Machine-learning estimates, not calculations

Tantalum replacing a hafnium atom paired with substitutional tantalum on the hafnium sublattice in HfZrO4 (Pc) (an ordered alloy) was studied in surrogate HSE06 (remark: shallow levels aren't counted), where its CBM-referenced depth of ε(-4/-6) equals 0.03 eV.